crystal, symmetry, method, reflectivity at 650 nm [%]
LaRh4As3, "P4/mmm, No. 123", ML-r2SCAN meta-GGA, 54
CuTiS2, R-3m, ML-r2SCAN+rVV10, 37
Y2PdSi3, "P6/mmm, No. 191", ML-r2SCAN meta-GGA, 51
LaScTe2, "R-3m, No. 166", ML-r2SCAN+rVV10, 27
Y2NiIr3Ga4, "P-4m2, No. 115", ML-r2SCAN meta-GGA, 57
ScAlPdIn, "F-43m, No. 216", ML-r2SCAN meta-GGA, 58
Ca2PtSi2, "P42/mmc, No. 131", ML-r2SCAN meta-GGA, 41
Y6Co2Ru, "Immm, No. 71", ML-r2SCAN meta-GGA, 55
LaAl2, P6/mmm, ML-r2SCAN meta-GGA, 50
NbAlVCoRe, "P1, No. 1", ML-r2SCAN meta-GGA, 57
YMgPd2, P4/mmm, ML-r2SCAN meta-GGA, 66
CrRu3Al2, "Cmmm, No. 65", ML-r2SCAN meta-GGA, 56